Learned estimates of DFT results for possibly hypothetical materials.

We ran ML-r²SCAN on SrRhZnIn (No. 160) and found that its ρλ product along the least favorable axis is 35 ×10⁻¹⁶ Ω m².

We ran ML-r2SCAN+rVV10 on HfMnP2 (No. 71) and found that its volume is 16 Å³/atom.